In place of calculations or measurements, all entries below give a machine-learned model's estimate of what the named method would yield. Some random noise has been added.

At the ML-HSE06 level, the complex binding energy for neutral defects (energy cost of separating the pair) for As on a lattice site paired with Mn in an interstitial position in diamond-cubic germanium (Fd-3m) is 0.39 eV.
For the relaxed interfacial work of separation of Ir(111) on anti-CdI2-structured Ta2C(0001) with 8.6 atoms/nm² of O trapped beneath the film (remark: not checked against measurements), ML-r²SCAN yields 0.9 J/m².
When the Co-As pair (Co_i–As_Ga) in gallium antimonide-I is treated with ML-HSE06, the complex binding energy (isolated defects minus complex) for neutral defects is 0.57 eV.
What does ML-r²SCAN give for the best-site segregation energy (interface minus semiconductor interior) of the TiB2 (AlB2 type)/Si(111) interface with a substitutional Te atom (remark: an idealized interface)? -1.7 eV.
For reference, the ML-HSE06 binding energy Eb for neutral pair from neutral constituents (positive if bound) for the Zn–Zr complex (Zn_Ge–Zr_i) in rutile GeO2 (P42/mnm) is 7.3 eV.
What does ML-r²SCAN give for the segregation energy (dopant energy at the best interface site minus that inside the semiconductor) of Sn on a host lattice site at the boundary between Si(100) and a film of Sc (remark: an idealized interface)? -0.5 eV.
The table lists the ML-r²SCAN+rVV10 relaxed work of separation (impurity left on the energetically preferred surface) for TiN(001)/Ti-terminated aluminium diboride-structured TiB2(0001) with 8.4e14 C atoms per square centimetre between film and substrate (remark: this method has passed no lab check, and failed one on pairs that react) as 1.8 J/m².
Note that the ML-r²SCAN segregation energy for As occupying one Si site at the interface of AgZn on Si(111) (remark: an idealized interface) is about -1.1 eV.
ML-HSE06 puts the binding energy Eb (positive means attraction) for neutral pair from neutral constituents for Y on Si's site next to interstitial Pd in diamond cubic Si (Fd-3m) at 2.3 eV.
ML-HSE06 | a Ta-for-Sr substitution complexed with an O self-interstitial in tetragonal TiSrO<sub>3</sub> | pair binding energy (energy cost of separating the pair) for neutral pair from neutral constituents | 5.2 eV
The ML-HSE06 functional places the E_bind (neutral pair from neutral constituents, positive = bound) for the (B_{i}–La_{Si}) defect complex in 4H-SiC (P63mc) at about 2.8 eV.
We report the ML-HSE06 pair binding energy (neutral defects, positive means attraction) for the complex formed by Ga-site Na and the N vacancy (NaGa–VN) in alpha-gallium(III) nitride as about 4.73 eV.
